| compound | symmetry | case | method | remark | ionization energy [eV] |
|---|---|---|---|---|---|
| CdZnTe2 | Pmc21 | (010) surface, from the bulk band edges | ML-HSE06 | - | 5.61 |
| K4SI2 | I4/mmm, No. 139 | (100) facet, from the bulk band edges | ML-r2SCAN | - | 3.68 |
| Mg2NF | Fd-3m, No. 227 | (100) facet, from the bulk band edges | ML-HSE06 | - | 4.70 |
| Ba2ZnS3 | Pnma, No. 62 | (101) facet, from the bulk band edges | ML-r2SCAN+rVV10 | - | 4.31 |
| B22P4S3 | R-3m, No. 166 | (01-12) facet, from the bulk band edges | ML-HSE06 | - | 6.38 |
| Na5Se2I | I4/mcm, No. 140 | (001) facet, from the bulk band edges | ML-HSE06 | - | 5.02 |
| NaPrTe2 | R-3m, No. 166 | (01-12) facet, from the bulk band edges | ML-r2SCAN+rVV10 | 4f levels left out | 5.33 |
| HIO3 (iodic acid) | P2_12_12_1, No. 19 | (110) facet, from the bulk band edges | ML-r2SCAN+rVV10 | - | 7.41 |
| P2TeSe6 | R3, No. 146 | (11-20) facet, from the bulk band edges | ML-HSE06 | - | 5.99 |
| Ca2FeO3 | P-3m1 | (10-12) surface, from the bulk band edges | ML-r2SCAN+U | - | 3.22 |
| RbAcPd4Pb2S10 | P2_1/m, No. 11 | (011) facet, from the bulk band edges | ML-r2SCAN | - | 4.85 |
| SiO(SO3) | Pmc21 | (110) surface, from the bulk band edges | ML-r2SCAN | - | 8.65 |
| SnRu2Se4 | Pca2_1, No. 29 | (010) facet, from the bulk band edges | ML-r2SCAN | - | 4.89 |
| ordered Zn0.75Cd0.25S | P-4m2, No. 115 | (001) facet, from the bulk band edges | ML-r2SCAN+rVV10 | - | 5.78 |
| Na2LiUSe4 | Fmmm, No. 69 | (133) facet, from the bulk band edges | ML-r2SCAN+rVV10 | - | 5.13 |
| Na2CuP | Amm2, No. 38 | (100) facet, from the bulk band edges | ML-r2SCAN | - | 2.14 |